tetragonal MgSiP₂ (space group I4̄2d), aluminum on the magnesium site (Al_Mg) by ML-r2SCAN with HSE06 band edges (remark: further charges may be stable) => (0/1+) defect level above the top of the valence band 1.9 eV